VZnMg14O16 (space group P4/mmm) was studied in ML-r2SCAN+U, where its incompressibility equals 170 GPa.
Within ML-r2SCAN+U, Bi2MnO4 (space group Imma) is found to have an incompressibility of 73 GPa.
CaCO3·H2O (space group Cmcm) was studied in ML-r2SCAN+rVV10, where its incompressibility equals 58 GPa.
BiHgGaB2O7 (space group P-1) was studied in ML-r²SCAN, where its incompressibility equals 106 GPa.
Within ML-r2SCAN+rVV10, In8ZnCa2 (space group P4/mmm) is found to have an incompressibility of 46.5 GPa.
Within ML-r2SCAN+rVV10, BeCd2HgTe4 (space group Cmc2_1) is found to have an incompressibility of 45.5 GPa.
Zr4C3Cl2 (space group P-3m1) was studied in ML-r²SCAN, where its incompressibility equals 60 GPa.
Ni5LaSr9O20 (space group I4) was studied in ML-r2SCAN+U, where its incompressibility equals 121 GPa.
Sn2TaRb2BrF10 (space group Iba2) was studied in ML-r2SCAN+rVV10, where its incompressibility equals 21.3 GPa.
Al3Ti2Zr (space group Cmmm) was studied in ML-r²SCAN, where its incompressibility equals 114 GPa.
Within ML-r²SCAN, Ba3V2WO9 (space group P4/mmm) is found to have an incompressibility of 168 GPa.
Within ML-r²SCAN, Pt5InO (space group P4/mmm) is found to have an incompressibility of 219 GPa.